crystal, functional, remark, electron injection barrier [eV]
SrTl(110)/Si3Ge(110) [diamond structure (100)] contact, ML-r2SCAN+rVV10 with HSE06 band edges, this method failed a lab check, 0.41
Fm-3m Co2MnSi(110) on P63/m Si3N4(0001), ML-r2SCAN+rVV10 with HSE06 band edges, this method failed a lab check, 4.22
Ir(100)/Rb2P3(111) contact, ML-r2SCAN+rVV10 with HSE06 band edges, this method failed a lab check, 0.75
hexagonal C(0001)/GeSe(100) contact, ML-r2SCAN+rVV10 with HSE06 band edges, this method failed a lab check, 0.87
WSi2(110)/KDyS2(0001) contact, ML-r2SCAN+rVV10 with HSE06 band edges, this method failed a lab check; 4f levels left out, 2.90
BaNbO3(100)/orthorhombic perovskite BaTiO3(010) contact, ML-r2SCAN+rVV10 with HSE06 band edges, this method failed a lab check, 0.14
HoTl(110)/NdPdBi(110) contact, ML-r2SCAN+rVV10 with HSE06 band edges, this method failed a lab check; 4f levels left out, 0.20
"NbC(100)/hexagonal BN(0001) contact, fit 2", ML-r2SCAN+rVV10 with HSE06 band edges, this method failed a lab check, 1.95
Zr5Te4(110)/t-ZrO2(001) contact, ML-r2SCAN+rVV10 with HSE06 band edges, this method failed a lab check, 0.80
Ag(100)/CuBr(100) contact, ML-r2SCAN+rVV10 with HSE06 band edges, this method failed a lab check, 1.30
Ta3AlC2(0001)/polar orthorhombic ZrO2(210) contact, ML-r2SCAN+rVV10 with HSE06 band edges, this method failed a lab check, 1.12
Fd-3m PrMg2(100) on Fdd2 Ag2O3(010), ML-r2SCAN+rVV10 with HSE06 band edges, this method failed a lab check; 4f levels left out, 0.16
P6/mmm YGa2(0001) on R-3m TlBiTe2(0001), ML-r2SCAN+rVV10 with HSE06 band edges, this method failed a lab check, -0.63
Mo2GaC(0001)/BaAgP(11-20) contact, ML-r2SCAN+rVV10 with HSE06 band edges, this method failed a lab check, 0.17
AuSn(10-10)/InN(11-20) contact, ML-r2SCAN+rVV10 with HSE06 band edges, this method failed a lab check, -0.76
P4/mmm BaNb7O9(001) on P21/c As2Se3(010), ML-r2SCAN+rVV10 with HSE06 band edges, this method failed a lab check, 0.73
Cr2AlC(0001)/MgV2O6(201) contact, ML-r2SCAN+rVV10 with HSE06 band edges, this method failed a lab check, 0.57
"Fm-3m Rh2P(100) on Pnma SrZnO2(100), fit 4", ML-r2SCAN+rVV10 with HSE06 band edges, this method failed a lab check, 1.97
Fm-3m Al(111) on Pm-3m Mg3NF3(100), ML-r2SCAN+rVV10 with HSE06 band edges, this method failed a lab check, 1.89
BaPd(010)/NdScO3(100) contact, ML-r2SCAN+rVV10 with HSE06 band edges, this method failed a lab check; 4f levels left out, 1.69
"Fd-3m Bi2Ir2O7(111) on P63mc BeO(0001)B, fit 2", ML-r2SCAN+rVV10 with HSE06 band edges, this method failed a lab check, 5.45
TiAl3(101)/RuP2(101) contact, ML-r2SCAN+rVV10 with HSE06 band edges, this method failed a lab check, 0.44
PrHg(110)/PbPo(100) contact, ML-r2SCAN+rVV10 with HSE06 band edges, this method failed a lab check; 4f levels left out, -0.32
HfGe2(001)/Ga2AsP(112) [zincblende (110)] contact, ML-r2SCAN+rVV10 with HSE06 band edges, this method failed a lab check, 0.99
TiGe2(001)/rhombohedral MoS2(0001) contact, ML-r2SCAN+rVV10 with HSE06 band edges, this method failed a lab check, 0.37
P42/n Hf3Ge(100) on Fm-3m MgO(100), ML-r2SCAN+rVV10 with HSE06 band edges, this method failed a lab check, 1.94
CuAu(001)/SnTe(100) contact, ML-r2SCAN+rVV10 with HSE06 band edges, this method failed a lab check, 0.27
P63/mmc Hf(10-10) on P-4m2 CdZnTe2(112) [zincblende (110)], ML-r2SCAN+rVV10 with HSE06 band edges, this method failed a lab check, 0.35
LiTl(110)/Fe2O3(01-12) contact, ML-r2SCAN+rVV10 with HSE06 band edges, this method failed a lab check, 1.09
I4/mmm WSi2(001) on Pmn21 Cu2HgSiS4(110), ML-r2SCAN+rVV10 with HSE06 band edges, this method failed a lab check, 0.56
MoC(11-20)/V2O5(001) contact, ML-r2SCAN+rVV10 with HSE06 band edges, this method failed a lab check, 0.29
FeRh(110)/HfS3(001) contact, ML-r2SCAN+rVV10 with HSE06 band edges, this method failed a lab check, 0.25